Task: estimate the ML model of a learned potential result for amorphous Al₀.₁₉Ge₀.₄₇Te₀.₁₄Se₀.₂.
Answer: density 4.54 g/cm³

Task: estimate the ML-HSE06 hybrid DFT result for an oxygen vacancy (V_O) in calcium scandate (CaSc₂O₄) [Fd-3m] (remark: further charges may be stable).
Answer: transition level above valence band (+1/0) 4.14 eV

Q: What does ML-r2SCAN+U give for Ba₂Mn₂SnO₈ [C2/m] (remark: without LO-TO splitting)?
A: The highest zone-center phonon frequency is 658 cm-1.

Task: estimate the ML-r2SCAN with HSE06's shift result for amorphous SiYCaOxNy (Si:Y:Ca = 71:15:14, O:N = 53:47) (remark: a learned potential made the glass; this method failed a lab check).
Answer: estimated Tauc gap 4.80 eV